Predictions of a model fitted to DFT (not first-principles results):

Crystal	Space group	Case	Theory	Lattice thermal diffusivity α$_{L}$ [mm²/s]
AlSiSe3	P-31m	at 300 K	ML-r²SCAN+rVV10	5